Estimates from a network trained on simulations for materials that may not exist:

## Os3Al (space group P4/mmm)
ML-DFT (r2SCAN) results
resistivity at 300 K: 16.5 μΩ cm

## Hf4Al3C6 (space group P63/mmc)
ML-DFT (r2SCAN) results
resistivity at 300 K: 18.2 μΩ cm

## Te3Ni7B2 (space group Cmcm)
ML-DFT (r2SCAN) results
resistivity at 300 K: 45.9 μΩ cm

## Ta4CSe5 (space group C2/m)
ML-DFT (PBEsol) results
resistivity at 300 K: 93 μΩ cm

## Mg3Ag4Ge (space group I4/mmm)
ML-DFT (r2SCAN) results
resistivity at 300 K: 11.1 μΩ cm

## MnFe7Mo14N4 (space group Fd-3m)
ML-DFT (r2SCAN) results
resistivity at 300 K: 106 μΩ cm

## FMg2Ag (space group Cmcm)
ML-DFT (r2SCAN) results
resistivity at 300 K: 12.9 μΩ cm

## titanium nitride (TiN) (space group Fm-3m)
ML-DFT (PBEsol) results
resistivity at 300 K: 13.4 μΩ cm

## Ta3Ti15In16C20 (space group C2/m)
ML-DFT (r2SCAN) results
resistivity at 300 K: 29.3 μΩ cm

## Sc3CuGa2N (space group Fd-3m)
ML-DFT (r2SCAN) results
resistivity at 300 K: 74 μΩ cm

## TlTaS2 (space group P-6m2)
ML-DFT (r2SCAN) results
resistivity at 300 K: 56 μΩ cm

## La6ErTm2Si6 (space group P-3m1)
ML-DFT (r2SCAN) results
resistivity at 300 K: 131 μΩ cm

## Sc5Hf5Ge6 (space group Cmcm)
ML-DFT (PBEsol) results
resistivity at 300 K: 108 μΩ cm

## Mg3ZnBAu6 (space group P-6m2)
ML-DFT (r2SCAN) results
resistivity at 300 K: 15.3 μΩ cm

## La6Hf6ZnIn6Mo (space group P4/nmm)
ML-DFT (r2SCAN) results
resistivity at 300 K: 104 μΩ cm

## Ru6NiSb2 (space group P-62m)
ML-DFT (PBEsol) results
resistivity at 300 K: 77 μΩ cm

## RePd3 (space group P63/mmc)
ML-DFT (r2SCAN) results
resistivity at 300 K: 40.4 μΩ cm

## TiP3 (space group R-3m)
ML-DFT (r2SCAN) results
resistivity at 300 K: 43.3 μΩ cm

## GdTi3 (space group Pm-3m)
ML-DFT (PBEsol) results
resistivity at 300 K: 78 μΩ cm

## Ta3Mo (space group P4/mmm)
ML-PBEsol + SOC results
resistivity at 300 K: 11.8 μΩ cm

## yttrium monoxide (YO) (space group Pmmn)
ML-DFT (r2SCAN) results
resistivity at 300 K: 44.5 μΩ cm

## MgMn2In (space group I-4m2)
ML-DFT (r2SCAN) results
resistivity at 300 K: 33.5 μΩ cm

## Te2Na6P5 (space group I4/mmm)
ML-DFT (r2SCAN) results
resistivity at 300 K: 63 μΩ cm

## Ti4CoIr (space group C2/m)
ML-DFT (r2SCAN) results
resistivity at 300 K: 18.6 μΩ cm

## ordered Ti6As0.25P0.75 (space group Cc)
ML-DFT (r2SCAN) results
resistivity at 300 K: 252 μΩ cm

## Ni6Fe3S8 (space group R3m)
ML-PBEsol + SOC results
resistivity at 300 K: 82 μΩ cm

## Hf2VSi2 (space group P4/mbm)
ML-DFT (r2SCAN) results
resistivity at 300 K: 36.0 μΩ cm

## Tm2Ni12P7 (space group R3m)
ML-DFT (PBEsol) results
resistivity at 300 K: 101 μΩ cm

## Y5Ge5B (space group P4/mmm)
ML-DFT (r2SCAN) results
resistivity at 300 K: 88 μΩ cm

## Li20Nb9O15 (space group Aem2)
ML-DFT (r2SCAN) results
resistivity at 300 K: 42.2 μΩ cm

## Ni3Ag3Os4Ir2 (space group P4/mmm)
ML-DFT (r2SCAN) results
resistivity at 300 K: 17.4 μΩ cm

## AcNiC2 (space group Pmc21)
ML-DFT (r2SCAN) results
resistivity at 300 K: 75 μΩ cm